Mg (101̄0)–ML PtTe₂ interface
functional: ML-r2SCAN+rVV10 with HSE06 band edges
remark: this method failed a lab check
ΦBn: 0.81 eV

monolayer BiOBr on Os(10-10)
functional: ML-r2SCAN+rVV10 with HSE06 band edges
remark: this method failed a lab check
ΦBn: -0.40 eV

NbN (100)–ML SnSe₂ interface
functional: ML-r2SCAN+rVV10 with HSE06 band edges
remark: this method failed a lab check
ΦBn: 0.02 eV

Nb₂CS₂–ML antimonene interface
functional: ML-r2SCAN+rVV10 with HSE06 band edges
remark: this method failed a lab check
ΦBn: 1.59 eV

monolayer GeS on ZrTe2
functional: ML-r2SCAN+rVV10 with HSE06 band edges
remark: this method failed a lab check
ΦBn: 1.81 eV

Sn (100)–ML ZrS₃ interface
functional: ML-r2SCAN+rVV10 with HSE06 band edges
remark: this method failed a lab check
ΦBn: 0.11 eV

NbC (100)–ML ZrSe₃ interface
functional: ML-r2SCAN+rVV10 with HSE06 band edges
remark: this method failed a lab check
ΦBn: 0.39 eV

TaC (100)–ML MoSSe (S side down) interface
functional: ML-r2SCAN+rVV10 with HSE06 band edges
remark: this method failed a lab check
ΦBn: 0.18 eV

Ru (0001)–ML PtS₂ interface
functional: ML-r2SCAN+rVV10 with HSE06 band edges
remark: this method failed a lab check
ΦBn: 1.26 eV

PdBi₂–ML MoTe₂ interface
functional: ML-r2SCAN+rVV10 with HSE06 band edges
remark: this method failed a lab check
ΦBn: 0.37 eV

HfSiS–ML WSSe (S side down) interface
functional: ML-r2SCAN+rVV10 with HSE06 band edges
remark: this method failed a lab check
ΦBn: 0.79 eV

VS₂–ML SnSe interface
functional: ML-r2SCAN+rVV10 with HSE06 band edges
remark: this method failed a lab check
ΦBn: 1.51 eV